Machine-learning estimates, not calculations

[ML-estimated hybrid DFT (HSE06)] m-HfO2, Cd substitutional on Hf complexed with a Si substitutional on Hf (remark: shallow levels aren't counted): (2-/1-) defect level above the top of the valence band = 1.39 eV